Estimates from a network trained on simulations (not first-principles results)

When In3AuNi (P3m1, No. 156) is calculated with ML-r2SCAN, the formation energy is -0.2 eV/atom.
We ran ML-r2SCAN on Nb4CuO6 (P4/mmm, No. 123) and found that its bulk modulus is 225 GPa.
We ran ML-r2SCAN on ScZn3N3 (P63/mcm, No. 193) and found that its bulk modulus is 166 GPa.
When TaCaLiO4(102) surface (Pnma, No. 62) is calculated with ML-r2SCAN, the ionization energy is 5.9 eV.